Approximate values from a learned model for materials that may not exist (not simulated directly):

orthorhombic WPtBi2AgSe7 (space group Imma, no. 74)
functional: ML-r2SCAN+rVV10
lowest volume plasmon energy E_p: 17.9 eV

orthorhombic In4Pt4Y3 (space group Immm, no. 71)
functional: ML-r2SCAN
lowest volume plasmon energy E_p: 12.6 eV

hexagonal W3Mg2N5 (space group P63/mmc, no. 194)
functional: ML-r2SCAN
lowest volume plasmon energy E_p: 12.8 eV

Ir2O4(PO4) (space group Pmmn)
functional: ML-r2SCAN+U
lowest volume plasmon energy E_p: 3.0 eV

orthorhombic ZnV3 (space group Cmmm, no. 65)
functional: ML-r2SCAN
lowest volume plasmon energy E_p: 16.5 eV

orthorhombic Y4GeCGa (space group Cmcm, no. 63)
functional: ML-r2SCAN
lowest volume plasmon energy E_p: 13.6 eV

Ca5Au2Ge2 (space group Pmm2)
functional: ML-r2SCAN
lowest volume plasmon energy E_p: 11.5 eV

orthorhombic La2O9Cu (space group Cmmm, no. 65)
functional: ML-r2SCAN
lowest volume plasmon energy E_p: 1.9 eV

trigonal Ru4NiCoFe4Ga2 (space group P-31m, no. 162)
functional: ML-r2SCAN
lowest volume plasmon energy E_p: 18.1 eV

Ba11In5PdRh (space group P4222)
functional: ML-r2SCAN
lowest volume plasmon energy E_p: 8.2 eV

orthorhombic Ca5La2Ge (space group Cmcm, no. 63)
functional: ML-r2SCAN
lowest volume plasmon energy E_p: 10.0 eV

tetragonal Pt2IrRhLa (space group I-4m2, no. 119)
functional: ML-r2SCAN
lowest volume plasmon energy E_p: 11.6 eV

tetragonal AgPd5As (space group P4/mmm, no. 123)
functional: ML-r2SCAN
lowest volume plasmon energy E_p: 17.2 eV

rhombohedral Zn5Si3Ni (space group R3m, no. 160)
functional: ML-r2SCAN
lowest volume plasmon energy E_p: 15.5 eV

orthorhombic Ga8Ag2Cu (space group Immm, no. 71)
functional: ML-r2SCAN
lowest volume plasmon energy E_p: 13.3 eV

Ir5Pd4Cu (space group P4/mmm)
functional: ML-r2SCAN
lowest volume plasmon energy E_p: 16.7 eV